At the ML-r2SCAN with HSE06 band edges level, silicon(001) contacted by VRh, with Ir segregated at the interface (remark: this method failed a lab check) shows an electron barrier height of 0.63 eV.

At the ML-r2SCAN with HSE06 band edges level, TiB2 on AlN(10-10) (remark: this method failed a lab check) shows an electron barrier height of 2.56 eV.

According to ML-r2SCAN with HSE06 band edges, Mg3La on ZnSe(001) (remark: this method failed a lab check) has an electron barrier height of 0.38 eV.

At the ML-r2SCAN with HSE06 band edges level, AlGaN2(0001) contacted by CuGa2 (remark: this method failed a lab check) shows an electron barrier height of 1.92 eV.

According to ML-r2SCAN with HSE06 band edges, H-terminated diamond(110) contacted by Ag3In (remark: this method failed a lab check) has an electron barrier height of 4.91 eV.

At the ML-r2SCAN with HSE06 band edges level, AlGaN2(0001) contacted by Rh2Ge (remark: this method failed a lab check) shows an electron barrier height of 1.89 eV.

At the ML-r2SCAN with HSE06 band edges level, ZrOs2 on ZnO(0001) (remark: this method failed a lab check) shows an electron barrier height of -0.70 eV.

At the ML-r2SCAN with HSE06 band edges level, ScPd2Ga on Si(001) (remark: this method failed a lab check) shows an electron barrier height of 0.34 eV.

According to ML-r2SCAN with HSE06 band edges, Pt3Sn on F-terminated diamond(001) (remark: this method failed a lab check) has an electron barrier height of 1.79 eV.

According to ML-r2SCAN with HSE06 band edges, Ti3Pt5 on ZnS(001) (remark: this method failed a lab check) has an electron barrier height of 1.15 eV.

According to ML-r2SCAN with HSE06 band edges, gallium nitride (000-1) contacted by Ag3Sn (remark: this method failed a lab check) has an electron barrier height of 1.96 eV.

According to ML-r2SCAN with HSE06 band edges, c-BN(110) contacted by ditungsten boride (remark: this method failed a lab check) has an electron barrier height of 2.98 eV.

According to ML-r2SCAN with HSE06 band edges, aluminum nitride (0001) contacted by FeCo2Si (remark: this method failed a lab check) has an electron barrier height of 2.56 eV.

According to ML-r2SCAN with HSE06 band edges, ZrRu on ZnSe(110) (remark: this method failed a lab check) has an electron barrier height of 0.56 eV.

At the ML-r2SCAN with HSE06 band edges level, In2AsP(001) contacted by MoIr3 (remark: this method failed a lab check) shows an electron barrier height of 0.01 eV.

According to ML-r2SCAN with HSE06 band edges, Ga2AsP(110) contacted by ErPt3 (remark: this method failed a lab check; 4f levels left out) has an electron barrier height of 1.12 eV.

According to ML-r2SCAN with HSE06 band edges, β-Ga2O3(100) contacted by strontium (remark: this method failed a lab check) has an electron barrier height of 0.00 eV.

According to ML-r2SCAN with HSE06 band edges, cadmium selenide (0001) contacted by trimolybdenum silicide (remark: this method failed a lab check) has an electron barrier height of -0.39 eV.

At the ML-r2SCAN with HSE06 band edges level, SrVO3 on InAlAs2(001) (remark: this method failed a lab check) shows an electron barrier height of 0.76 eV.

At the ML-r2SCAN with HSE06 band edges level, zinc selenide (110) contacted by NbPtSi (remark: this method failed a lab check) shows an electron barrier height of 1.02 eV.

According to ML-r2SCAN with HSE06 band edges, gallium phosphide (001) contacted by NiGa (remark: this method failed a lab check) has an electron barrier height of 1.26 eV.

At the ML-r2SCAN with HSE06 band edges level, SiGe(110) contacted by Y5Sn3 (remark: this method failed a lab check) shows an electron barrier height of 0.55 eV.

According to ML-r2SCAN with HSE06 band edges, MoNi3 on diamond(110) (remark: this method failed a lab check) has an electron barrier height of 4.35 eV.

According to ML-r2SCAN with HSE06 band edges, Ga2AsSb(110) contacted by palladium diarsenide (remark: this method failed a lab check) has an electron barrier height of 0.27 eV.